# A fitted model's guesses for real and hypothetical materials (not first-principles results)

With ML-DFT (r2SCAN), we obtain for the Ga–Y exchange defect in Al5Ga4Y [P4/mmm] (charge: 0) an E_f (close antisite pair) of 1.55 eV.
With ML-DFT (r2SCAN), we obtain for Au and Ge on each other's sites in ScAu2Ge [Cmcm] (charge: 0) an E_f (close antisite pair) of 0.53 eV.
With ML-DFT (r2SCAN), we obtain for the Ni–Be exchange defect in NiBe8Zn7S16 [P1] (charge: 0) an E_f (close antisite pair) of 0.24 eV.
With ML-DFT (r2SCAN), we obtain for Fe and Mn on each other's sites in MnFe4B2Sb [I4/mcm] (charge: 0) an E_f (close antisite pair) of 0.07 eV.
Calculations on the Co–Mn exchange defect in MnCoNd2O6 [R-3] (charge: 0) with ML-r2SCAN+U yield an E_f (close antisite pair) of 1.13 eV.
With ML-r2SCAN+rVV10, we obtain for the Te–Zr exchange defect in Zr3Te4S2 [P3m1] (charge: 0) an E_f (close antisite pair) of 5.04 eV.
Calculations on As and Bi on each other's sites in BiAsO4 [P3121] (charge: 0) with ML-DFT (r2SCAN) yield an E_f (close antisite pair) of 3.60 eV.
With ML-DFT (r2SCAN), we obtain for the Si–Mg exchange defect in Mg3Si6As8 [P4332] (charge: 0) an E_f (close antisite pair) of 1.70 eV.
With ML-DFT (r2SCAN), we obtain for the Mg–In exchange defect in InPt15Mg4 [P4/mmm] (charge: 0) an E_f (close antisite pair) of -0.19 eV.
Calculations on the O–Se exchange defect in ZnSeO4 (zinc selenate) [Pnma] (charge: 0) with ML-DFT (r2SCAN) yield an E_f (close antisite pair) of 7.97 eV.
Calculations on the C–Si exchange defect in AuTa4SiC2 [P-6m2] (charge: 0) with ML-DFT (r2SCAN) yield an E_f (close antisite pair) of 3.58 eV.
Calculations on the Ba–Ga exchange defect in SnGaCu2Ba [P4/nmm] (charge: 0) with ML-DFT (r2SCAN) yield an E_f (close antisite pair) of 2.64 eV.
With ML-DFT (r2SCAN), we obtain for Pb and Mg on each other's sites in Mg2PbN [P-3m1] (charge: 0) an E_f (close antisite pair) of 1.77 eV.
With ML-DFT (r2SCAN), we obtain for the Nb–Sn exchange defect in SnNbTi2 [P42/mmc] (charge: 0) an E_f (close antisite pair) of 0.80 eV.
With ML-DFT (r2SCAN), we obtain for the Cd–Ir exchange defect in Ir2CdO6 [P-31m] (charge: 0) an E_f (close antisite pair) of 2.77 eV.
With ML-DFT (r2SCAN), we obtain for the Ti–Zr exchange defect in TiZrBa2O6 [Fm-3m] (charge: 0) an E_f (close antisite pair) of 0.21 eV.
Calculations on the Be–Hg exchange defect in ZnBeHg2S4 [I-42m] (charge: 0) with ML-DFT (r2SCAN) yield an E_f (close antisite pair) of 0.07 eV.
With ML-DFT (r2SCAN), we obtain for the Sr–Sb exchange defect in Sr2Sb2O7 (strontium pyroantimonate) [P21] (charge: 0) an E_f (close antisite pair) of 4.21 eV.
With ML-DFT (r2SCAN), we obtain for the Fe–W exchange defect in Au5Fe4W [P4/mmm] (charge: 0) an E_f (close antisite pair) of 0.13 eV.
With ML-DFT (r2SCAN), we obtain for the Ni–Al exchange defect in Al9Ni3Y2 [C2/c] (charge: 0) an E_f (close antisite pair) of 1.55 eV.
Calculations on the Rh–Mg exchange defect in Rh2Mg [P63/mmc] (charge: 0) with ML-DFT (r2SCAN) yield an E_f (close antisite pair) of 1.43 eV.
With ML-r2SCAN+rVV10, we obtain for the Bi–Se exchange defect in Bi8Se9 [R-3m] (charge: 0) an E_f (close antisite pair) of 0.09 eV.
Calculations on the C–N exchange defect in C7H5ON [P-1] (charge: 0) with ML-DFT (r2SCAN) yield an E_f (close antisite pair) of 0.94 eV.
With ML-r2SCAN+rVV10, we obtain for the Te–Sb exchange defect in SbTe3 [Cmcm] (charge: 0) an E_f (close antisite pair) of 0.25 eV.